# Output of a DFT surrogate for known or invented materials

compound; space group; theory; predicted E_gap [eV]
Ca2In2O5; Ima2, no. 46; ML-HSEsol; 2.57